ML-DFT-r2SCAN predicts that InYNiPt in Amm2 has an interband ε2 (1.5 eV) of 23.4. ML-DFT-r2SCAN gives Sc3Ni7Al4 in C2/m an interband ε2 (1.5 eV) of 25.7. ML-DFT-r2SCAN gives MnPd8Pt2 in C2/m an interband ε2 (1.5 eV) of 30.6. ML-DFT-r2SCAN predicts that Sr2PdCuC2 in Pmmm has an interband ε2 (1.5 eV) of 4.96. ML-DFT-r2SCAN predicts that ZnAg3Sn8Pd14 in I4/mmm has an interband ε2 (1.5 eV) of 16.3. ML-DFT-r2SCAN gives Ti4NbAl in Pmma an interband ε2 (1.5 eV) of 33.9. ML-DFT-r2SCAN gives Zr2S3 in P21/m an interband ε2 (1.5 eV) of 10.3. ML-r²SCAN+rVV10 predicts that Dy8GeTe3S3 in R-3m has an interband ε2 (1.5 eV) of 11.4. ML-DFT-r2SCAN predicts that ordered Cs3Hf1.5Zr0.5Au in Pmmn has an interband ε2 (1.5 eV) of 12.1. ML-DFT-r2SCAN gives AgCu4Zn4 in I4/mmm an interband ε2 (1.5 eV) of 2.82. ML-DFT-r2SCAN gives Ba4Sc2Ni3 in Fmm2 an interband ε2 (1.5 eV) of 18.5. ML-DFT-r2SCAN gives SrSc2Ir9 in R-3m an interband ε2 (1.5 eV) of 44.6. ML-DFT-r2SCAN gives Fe2Zn4Ge3Si in Amm2 an interband ε2 (1.5 eV) of 31.7. ML-DFT-r2SCAN predicts that Th3TiIn in P42/mmc has an interband ε2 (1.5 eV) of 40.1. ML-DFT-r2SCAN gives Ca2AuAl in P21/m an interband ε2 (1.5 eV) of 13.9. ML-DFT-r2SCAN predicts that Pt12ZnAl3 in P4/mmm has an interband ε2 (1.5 eV) of 24.9. ML-DFT-r2SCAN predicts that Sr3Ni2Cu4P6 in I4/mmm has an interband ε2 (1.5 eV) of 9.4. ML-DFT-r2SCAN gives Ti4AlV4Co2 in I4/mmm an interband ε2 (1.5 eV) of 33.3. ML-DFT-r2SCAN predicts that CaRhPt2Mg2 in P-3m1 has an interband ε2 (1.5 eV) of 25.9. ML-DFT-r2SCAN gives BaIrInSb in P4/nmm an interband ε2 (1.5 eV) of 16.3. ML-DFT-r2SCAN predicts that Ti3MoZn2 in P4/mmm has an interband ε2 (1.5 eV) of 25.0. ML-DFT-r2SCAN predicts that Na2Mg in I4/mcm has an interband ε2 (1.5 eV) of 2.94. ML-DFT-r2SCAN predicts that Ca17In15Ag2Pt3 in Ima2 has an interband ε2 (1.5 eV) of 25.6. ML-DFT-r2SCAN gives Ni2PtGa4 in I4/mmm an interband ε2 (1.5 eV) of 13.4. ML-r²SCAN+rVV10 predicts that La3CSb in Pm-3m has an interband ε2 (1.5 eV) of 10.0. ML-DFT-r2SCAN predicts that Ba3Hf2ZrAs6 in Pmm2 has an interband ε2 (1.5 eV) of 14.8. ML-DFT-r2SCAN gives CuNi4 in R-3m an interband ε2 (1.5 eV) of 25.4. ML-DFT-r2SCAN gives Sr2ZnSb2Si in P63/mmc an interband ε2 (1.5 eV) of 7.0. ML-DFT-r2SCAN predicts that BAl3 in R-3m has an interband ε2 (1.5 eV) of 45.1. ML-DFT-r2SCAN predicts that Mg70Nb5Tl2Ga3 in Amm2 has an interband ε2 (1.5 eV) of 39.7. ML-DFT-r2SCAN predicts that NbCoRhCu in Ima2 has an interband ε2 (1.5 eV) of 36.6. ML-DFT-r2SCAN predicts that Sc5RhGa2 in I4/mmm has an interband ε2 (1.5 eV) of 23.9.